Approximate values from a learned model (not first-principles results).

Crystal, Space group, Method, Remark, Result
orthorhombic Y2NpO6, #71, ML-r²SCAN, -, hole mass 4.7 m_e
Si0.03125Ge0.96875/MgS0.3125Se0.6875 on InP(110), -, ML-HSE06 + spin-orbit coupling, this method failed a lab check, electron barrier from the first layer into the second 0.88 eV